formula, space group, system, functional, E_vac − E_VBM [eV]
Mn3MoN4, Cm, "(010) face, from the bulk band edges", ML-r2SCAN meta-GGA, 4.20